Estimated by a model fitted to DFT

formula & functional & remark & W_sep [J m⁻²] \\
\hline
cubic LaRh2(100) grown on monoclinic La2Si2O7(011) & estimated r2SCAN+rVV10 & this method failed a lab check: work of separation & 2.03 \\